Estimated by a model fitted to DFT

Compound, Theory, Remark, Work of separation W_sep [J m⁻²]
Fm-3m Rh(100) on P63mc ZnO(10-10), ML-estimated r2SCAN+rVV10, this method failed a lab check: work of separation, 2.24
cubic LaMg (110) grown on monoclinic lanthanum tantalate (100), ML-estimated r2SCAN+rVV10, this method failed a lab check: work of separation, 1.57
face-centered cubic nickel (111) grown on tetragonal InGaSb2 (001) [zincblende (100)], ML-estimated r2SCAN+rVV10, this method failed a lab check: work of separation, 2.19
"cubic iron(II,III) oxide (100) grown on tetragonal SrNb4O6 (001)", ML-estimated r2SCAN+rVV10, -, 1.91
aluminum (001) on a N-terminated tungsten carbide-type tantalum nitride (0001) substrate, ML-estimated r2SCAN+rVV10, "this method has passed no lab check, and failed one on pairs that react", 4.77
P-62m TaN(11-20) on R32 Ni3Se2(10-11), ML-estimated r2SCAN+rVV10, -, 1.04
cubic Laves phase YPt2 (100) grown on C49 zirconium disilicide (010), ML-estimated r2SCAN+rVV10, -, 3.73
cubic copper niobium selenide (100) grown on tetragonal copper cadmium germanium selenide (001), ML-estimated r2SCAN+rVV10, -, 0.82
Sb(0001) on Li2O(110) (antifluorite structure), ML-estimated r2SCAN+rVV10, this method failed a lab check: a work of adhesion's change between two substrates, 0.29
lead (111) on a Ta-terminated tungsten carbide-type tantalum nitride (10−11) substrate, ML-estimated r2SCAN+rVV10, "this method has passed no lab check, and failed one on pairs that react", 2.4
palladium (001) on a BaO-terminated barium stannate (001) substrate, ML-estimated r2SCAN+rVV10, this method failed a lab check: a work of adhesion's change between two substrates, 1.01
delafossite PtCoO2 (0001) grown on hexagonal niobium nitride (10-11), ML-estimated r2SCAN+rVV10, -, 5.61
P63mc MgTe(11-20) on R-3m RbSmS2(0001), ML-estimated r2SCAN+rVV10, -, 0.23
trigonal Ni2In3 (01-11) grown on tetragonal trinickel phosphide (100), ML-estimated r2SCAN+rVV10, -, 2.7
Fm-3m SrO(100) on R-3m B6O(01-12), ML-estimated r2SCAN+rVV10, -, 1.64
tetragonal Y2BiO2 (001) grown on rhombohedral nickel(II) sulfide (11-20), ML-estimated r2SCAN+rVV10, -, 3.04